Approximate values: calculated results with some random noise added.

The table lists the approximate r2SCAN with HSE06 band edges p-type SBH for silicon(111) covered by scandium monosilicide, with Zr segregation (remark: this method failed its lab check) as 0.56 eV.
According to approximate r2SCAN meta-GGA, the activation energy for diffusion for diffusion of Rh-site Cr via Rh vacancies in fcc Rh equals 3.2 eV.
This section concerns tetragonal neodymium oxytelluride (103) on a rhombohedral La$_2$GeI$_2$(0001) substrate (remark: 4f levels left out), whose ΔE$_v$ (Nd$_2$O$_2$Te relative to La$_2$GeI$_2$) in approximate r2SCAN+rVV10 with HSE06 band edges is 0.54 eV.
Approximate HSE06 hybrid DFT (2+/0) defect level below the bottom of the conduction band for B on Si's site next to C on N's site in Si2N2O (Cmc21) (remark: B_Si–C_N(+2) has rearranged away from the named sites; the host may rearrange around B_Si–C_N(+2); B_Si–C_N can rearrange into a lower defect): about 5.55 eV.
Going by approximate HSE06 hybrid DFT, the energy barrier for three-dimensional migration for diffusion of interstitial Hf in zinc-blende BAs (2+ charge state) should be about 2.57 eV.
This section concerns the In$_{0.4375}$Al$_{0.375}$Ga$_{0.1875}$As/In$_{0.8125}$Al$_{0.1875}$P interface, coherently strained to (001)-oriented InP, whose ΔE$_c$ (In$_{0.8125}$Al$_{0.1875}$P relative to In$_{0.4375}$Al$_{0.375}$Ga$_{0.1875}$As) in approximate HSE06+SOC is about 0.03 eV.
The dopant energy at the interface relative to that in bulk AlAs for the AlAs/GaAs(001) heterostructure with an interfacial As atom replaced by O (areal density 1.56 × 10¹⁴ cm⁻²) (remark: a nearly equal site gives another shift), according to approximate HSE06 hybrid DFT, is -0.03 eV.
Our approximate r2SCAN+rVV10 with HSE06 band edges estimate of the ΔE$_c$ (PbZrO$_3$ relative to BN) for Pbam PbZrO3(100) on F-43m BN(110) is -0.33 eV.
If you need the binding energy E$_b$ for (C$_\text{O}$-Li$_\text{Ga}$) (q = +4) formed from C$_\text{O}$ (q = +4) + Li$_\text{Ga}$ (q = 0) (isolated defects minus complex) for the C–Li complex (C$_\text{O}$–Li$_\text{Ga}$) in beta-Ga$_2$O$_3$ (remark: C_O–Li_Ga(+4) has rearranged away from the named sites), approximate r2SCAN meta-GGA gives 7.23 eV.
Approximate r2SCAN (Ansatz, unrelaxed) puts the shift in the Schottky barrier for electrons for substitutional Se on Si site 1 (1 Ti and 4 Si neighbors) in layer 2 of the a-Ti$_{0.50}$Si$_{0.50}$/Si interface (sample 3) at 0.0 eV.
The migration energy in the (0 0 1) plane for diffusion of Si-site B via Si vacancies in 4H-SiC (2- charge state, unpaired electrons: 3), according to approximate r2SCAN meta-GGA, is 3.44 eV.
In this work, the energy barrier for three-dimensional migration for diffusion of interstitial K in diamond-cubic Si (1+ charge state) at the approximate HSE06 hybrid DFT level is about 1.8 eV.
Estimated metastable (3-/4-) defect level below the bottom of the conduction band for the S–vacancy complex (S$_\text{O}$–V$_\text{Si}$) in alpha-quartz SiO$_2$ (P3$_2$21) (remark: S_O–v_Si(-4) may not be converged) (approximate HSE06 hybrid DFT): about 1.86 eV.
When O migration by the interstitial mechanism in WSe2 (P63/mmc, bulk 2H, charge 0) is treated with approximate r2SCAN meta-GGA, the three-dimensional diffusion barrier (upper limit) is about 2.3 eV.
Turning to Al on Si's site next to Si on C's site in 4H-SiC (P63mc), the approximate r2SCAN meta-GGA lowest energy found at a separation of 4.4 Å relative to the nearest-neighbor pair (charge state -1) amounts to about -0.4 eV.
Within the approximate r2SCAN meta-GGA approximation, the energy of segregation per defect for a Σ9(221) grain boundary in Cu with C in hole 1 and C in hole 3 and C for its roomy atom and C for its tight atom takes the value about -0.63 eV.
At the approximate r2SCAN (VASP, relaxed) level, the segregation energy ΔE$_{seg}$ vs. bulk for Ga substituting for Si on the film side of the interface between Si and amorphous Ti$_{0.50}$Si$_{0.50}$ (sample 6, site 5, coordinated by 6 Ti and 2 Si) is about -0.5 eV.
Modelling the W(vanadium) alloy at 850 K with approximate r2SCAN meta-GGA, one finds that the most negative segregation energy is -0.05 eV.
